* AgSrTeBr (space group R3m): ML-r2SCAN+rVV10 shifted to the HSE06 gap refractive index at 589 nm (across c) 2.46
* KLiHg$_{2}$Br$_{6}$ (space group R$\bar{3}$): ML-r2SCAN+rVV10 shifted to the HSE06 gap refractive index at 589 nm (across c) 2.02
* Nd$_{3}$NiGaS$_{7}$ (space group P6$_{3}$): ML-r2SCAN shifted to the HSE06 gap refractive index at 589 nm (across c) 2.62
* BaB$_{2}$S$_{4}$ (space group R$\bar{3}$c): ML-r2SCAN+rVV10 shifted to the HSE06 gap refractive index at 589 nm (across c) 2.29
* BAgMnPo2 (space group I-4m2): ML-r2SCAN shifted to the HSE06 gap refractive index at 589 nm (across c) 3.99
* CsNaY$_{2}$S$_{4}$ (space group P$\bar{6}$m2): ML-r2SCAN+rVV10 shifted to the HSE06 gap refractive index at 589 nm (across c) 2.26
* FeCoCl$_{4}$ (space group P31m): ML-r2SCAN+U+rVV10 shifted to the HSE06 gap refractive index at 589 nm (across c) 1.94
* K$_{8}$CeO$_{6}$ (space group R$\bar{3}$): ML-r2SCAN shifted to the HSE06 gap refractive index at 589 nm (across c) 1.78
* KLaSiS4 (space group I-4): ML-r2SCAN+rVV10 shifted to the HSE06 gap refractive index at 589 nm (across c) 2.26
* Fr$_{2}$CsAs (space group P6$_{3}$/mmc): ML-r2SCAN+rVV10 shifted to the HSE06 gap refractive index at 589 nm (across c) 2.22
* SrMo$_{2}$O$_{4}$ (space group I4$_{1}$/amd): ML-r2SCAN+U shifted to the HSE06 gap refractive index at 589 nm (across c) 2.31
* CaCdS2 (space group I41/amd): ML-r2SCAN shifted to the HSE06 gap refractive index at 589 nm (across c) 2.52
* Mg2SnGeP4 (space group I-42d): ML-r2SCAN shifted to the HSE06 gap refractive index at 589 nm (across c) 3.24
* LiTi$_{2}$PaO$_{8}$ (space group I$\bar{4}$m2): ML-r2SCAN shifted to the HSE06 gap refractive index at 589 nm (across c) 2.19
* CaFe$_{12}$O$_{19}$ (space group P6$_{3}$/mmc): ML-r2SCAN+U shifted to the HSE06 gap refractive index at 589 nm (across c) 2.41
* Cd$_{4}$O$_{2}$SeS (space group I$\bar{4}$2m): ML-r2SCAN+rVV10 shifted to the HSE06 gap refractive index at 589 nm (across c) 2.49
* CaIr$_{2}$Sb$_{2}$ (space group P3$_{2}$21): ML-r2SCAN shifted to the HSE06 gap refractive index at 589 nm (across c) 4.18
* MgSn(PO$_{4}$)$_{2}$ (space group P$\bar{3}$): ML-r2SCAN shifted to the HSE06 gap refractive index at 589 nm (across c) 1.67
* Li2ScGaBr6 (space group R-3): ML-r2SCAN+rVV10 shifted to the HSE06 gap refractive index at 589 nm (across c) 2.07
* K$_{3}$Bi$_{3}$ThS$_{8}$ (space group R$\bar{3}$m): ML-r2SCAN+rVV10 shifted to the HSE06 gap refractive index at 589 nm (across c) 2.93
* Sr$_{3}$YbRhSe$_{6}$ (space group R$\bar{3}$c): ML-r2SCAN shifted to the HSE06 gap refractive index at 589 nm (across c) 2.56
* K$_{3}$Al$_{4}$TlF$_{16}$ (space group P$\bar{3}$1c): ML-r2SCAN shifted to the HSE06 gap + spin-orbit coupling refractive index at 589 nm (across c) 1.46
* Y$_{4}$TeO$_{5}$ (space group I4): ML-r2SCAN shifted to the HSE06 gap refractive index at 589 nm (across c) 2.37
* Zr$_{3}$Cu$_{2}$Ru$_{3}$F$_{30}$ (space group P4/mmm): ML-r2SCAN shifted to the HSE06 gap refractive index at 589 nm (across c) 1.73